At the ML-r²SCAN+rVV10 with HSE06 band edges level, Ni(111) on YTaO4(−111) (M′-fergusonite structure) shows an electron barrier of 1.94 eV.
At the ML-r²SCAN+rVV10 with HSE06 band edges level, Fe(110) on BaWO4(101) (scheelite structure) shows an electron barrier of 1.80 eV.